compound & symmetry & system & method & remark & result \\
\hline
(01-12) La3Hf9Ga4Pd8 surface & R3m & - & ML-DFT (r2SCAN) & - & WF 3.57 eV \\
ordered Cs2.5Li0.5Bi & P63/mmc & Li_i, under the most favorable growth conditions for the defect & ML-r2SCAN+rVV10 with HSE06 band edges & further charges may be stable & defect formation energy E^f for a mid-gap Fermi level 0.14 eV \\
body-centered cubic Ni & - & dilute solid solution of tungsten & ML-DFT (r2SCAN) & - & enthalpy of dissolution of the solute from its elemental form 0.05 eV \\
In0.75Al0.25As/Hg0.25Zn0.75S heterojunction, pseudomorphic on In0.625Ga0.375As(001) & - & - & ML-HSE06 + spin-orbit coupling & this method failed a lab check & VBO (In0.75Al0.25As relative to Hg0.25Zn0.75S) 0.71 eV \\
alpha-Cr & - & dilute solid solution of palladium & ML-DFT (r2SCAN) & - & enthalpy of dissolution of the solute from its elemental form 0.51 eV \\
K2ZrSnTe4 & P2/m & - & ML-hybrid DFT (HSE06) & - & estimated band gap E_g 0.13 eV \\
SrSnAs2 & I4/mcm & - & ML-r2SCAN+rVV10, quasi-harmonic to first order & - & average linear CTE at 300 K (r2SCAN) 16.6 ppm/K \\
(-121) C17H14FeO3 surface & P-1 & - & ML-r2SCAN+rVV10 & - & surface energy γ 0.12 J m⁻² \\
BaMnGeS4 & Fdd2 & - & ML-r2SCAN+rVV10 & - & electron effective mass m* 2.55 m_0 \\
Cs2K3Li2Sn3Se9 & C2/c & - & ML-r2SCAN+rVV10 & - & ΔH_f -1.08 eV per atom \\
Hf3SiNi2Ir12 & C2/m & - & ML-DFT (r2SCAN) & - & ħω_p 3.15 eV \\
cubic AlP(110)/rhombohedral NaInS2(10-14) heterojunction, fit 2 & - & - & ML-r2SCAN+rVV10 with HSE06 band edges & - & VBO (AlP relative to NaInS2) 1.15 eV \\
amorphous Si64La36 oxynitride with 27% N & - & - & an ML model of a learned potential & - & dens. 4.22 g/cm^3 \\
(11-22) Ta2Co3Al surface & P63/mmc & - & ML-DFT (r2SCAN) & - & H2O adsorption energy (r2SCAN) -0.97 eV \\
Sn3Sr gate electrode on amorphous Al2O3 & - & - & ML-DFT (r2SCAN) & a learned potential made the glass; this method failed a lab check & effective gate work function φ_m,eff 3.48 eV \\
LiPdRhO4 & Imma & - & ML-DFT (r2SCAN) & - & electron effective mass m* 0.92 m_0 \\